Ag5PS4Br2 in Amm2 / ML-HSE06 / estimated band gap Eg: 2.26 eV
Rb4Mn3Cl10 in #121 / ML-HSE06 / estimated band gap Eg: 5.46 eV